crystal; symmetry; functional; result
As2Se5Sn2; P-3m1; ML-r²SCAN+rVV10; hole eff. mass 0.25 m0
Li2SrSiTe4; Pnma; ML-r²SCAN+rVV10; hole eff. mass 0.7 m0
KSrVO4; Pnma; ML-DFT-r2SCAN; hole eff. mass 4 m0
LaRbS4Ti; P21/m; ML-r²SCAN+rVV10; hole eff. mass 1.3 m0
Sr4Zr4O11; Pm; ML-r²SCAN+rVV10, averaged at 300 K; direction-averaged hole mass 0.7 m0
Sr4Mn3NCl11; I-42m; ML-r²SCAN+U+rVV10; hole eff. mass 11 m0
Cs2Na2O7P2; C2/c; ML-DFT-r2SCAN; hole eff. mass 13 m0
Cl8Na6Ni; Fm-3m; ML-r²SCAN+U+rVV10; hole eff. mass 5 m0
BrClIIr; P-1; ML-r²SCAN+U+rVV10; hole eff. mass 1.9 m0
BLaO3; R3m; ML-DFT-r2SCAN; hole eff. mass 1.6 m0
AgCl12Cs4KSb2; Pm; ML-r²SCAN+rVV10; hole eff. mass 1.1 m0
CeSi2TcGe2O12; Pbcn; ML-DFT-r2SCAN; hole eff. mass 17 m0
BGaLi2Te4; Pc; an ML model of a calculation of effective masses (r²SCAN on HSE06's structure, without spin-orbit coupling); direction-averaged hole mass 0.6 m0
N13H15O4As; P21; ML-r²SCAN+rVV10; hole eff. mass 17 m0
RbPuCl5; C2/c; ML-r²SCAN+rVV10; hole eff. mass 7 m0
CsH2I4K; I422; ML-DFT-r2SCAN; hole eff. mass 1.6 m0
C15H11NO2S; P-1; ML-r²SCAN+rVV10; hole eff. mass 8 m0
Br5CdKSn; P212121; ML-r²SCAN+rVV10; hole eff. mass 2.0 m0
Mg2N3Sb; C2/c; ML-DFT-r2SCAN; hole eff. mass 1.0 m0
Ca3Cl42Li2Mn10Na3U3; C2; ML-r²SCAN+U+rVV10; hole eff. mass 32 m0
AlBeHO3; R3m; ML-r²SCAN+rVV10; hole eff. mass 2.3 m0
Cl6Ga2I2Pb; C2/m; ML-r²SCAN+U+rVV10; hole eff. mass 4 m0
AuO2Y; P21/m; ML-r²SCAN+rVV10; hole eff. mass 0.9 m0
Sr7Mo2Ru4O23; P3m1; ML-DFT-r2SCAN; hole eff. mass 6 m0
C11H16N2O2SiW; P-1; ML-r²SCAN+rVV10; hole eff. mass 12 m0
Br2PdPo; P-1; ML-r²SCAN+rVV10; hole eff. mass 1.2 m0
Ca3Ag2Sn15Te19; P3; ML-r²SCAN+rVV10; hole eff. mass 0.3 m0
AgK3Pu2S6; C2/m; ML-r²SCAN+rVV10; hole eff. mass 2.7 m0
La2CoCrO6; P21/c; ML-r²SCAN+U, averaged at 300 K; direction-averaged hole mass 3 m0
Al4CON2; Pmn21; ML-r²SCAN, averaged at 300 K, over all directions; direction-averaged hole mass 1.4 m0
Mg4TeSe3; P4/nmm; ML-r²SCAN+rVV10; hole eff. mass 0.7 m0
Na8Ce2Te7S; C2/m; ML-r²SCAN+rVV10; hole eff. mass 2.2 m0